Learned estimates of DFT results for possibly hypothetical materials.

- C<sub>9</sub>H<sub>9</sub>ClLa<sub>2</sub>O<sub>2</sub> (P-1): ML-r2SCAN+rVV10 ∂E<sub>g</sub>/∂p -36 meV/GPa
- SrBi<sub>2</sub>O<sub>4</sub> (C2/c): ML-DFT-r2SCAN ∂E<sub>g</sub>/∂p -72 meV/GPa
- Mg<sub>29</sub>Cr<sub>2</sub>Ni<sub>2</sub>P<sub>2</sub>O<sub>35</sub> (P1): ML-r2SCAN+U ∂E<sub>g</sub>/∂p -1 meV/GPa
- K<sub>4</sub>Rb<sub>2</sub>InAs<sub>3</sub> (Cc): ML-r2SCAN+rVV10 ∂E<sub>g</sub>/∂p 123 meV/GPa